Surrogate-model predictions

{"compound": "m-HfO₂", "system": "defect pair of a Cu interstitial and a Ti dopant on a Hf site (Cuᵢ–Ti_Hf)", "method": "ML-estimated HSE06", "binding energy (Fermi energy at the conduction band edge, positive = bound) [eV]": -0.08}
{"compound": "zinc blende Si₀.₅Ge₀.₅", "system": "defect pair of a native Ge interstitial and a B dopant on a Si site (Geᵢ–B_Si), an ordered alloy", "method": "ML-estimated HSE06", "binding energy (neutral pair from neutral constituents, positive = bound) [eV]": 1.34}